Estimated by a model fitted to DFT

D8m V5Si3 (110)/β-Mo2N (001)
functional: ML-r2SCAN+rVV10
work of separation: 4.23 J/m^2

PbFCl-type BaHCl (101)/monoclinic HgCdO2 (100)
functional: ML-r2SCAN+rVV10
work of separation: 0.61 J/m^2